# ML estimates for real and hypothetical materials (not calculations)

[ML-TASK] SrZr2O5 (P-62m): estimated E_gap = 4.2 eV
[ML-r2SCAN] HfTi4InZnC3 (R3m): estimated E_gap = 0.0 eV
[ML-r2SCAN] La5Pd4 (C2/m): estimated E_gap = 0.0 eV
[ML-r2SCAN] CaZnIn3 (I4mm): estimated E_gap = 0.0 eV
[ML-r2SCAN] SrCd3Si4O12 (Im-3): estimated E_gap = 3.2 eV
[ML-r2SCAN] ordered Ba1.5Sr0.5Ag (C2/m): estimated E_gap = 0.0 eV
[ML-r2SCAN] CaZnRhGa (Amm2): estimated E_gap = 0.0 eV
[ML-r2SCAN+rVV10] PrRhAs (Pnma) (remark: 4f levels left out): estimated E_gap = 0.0 eV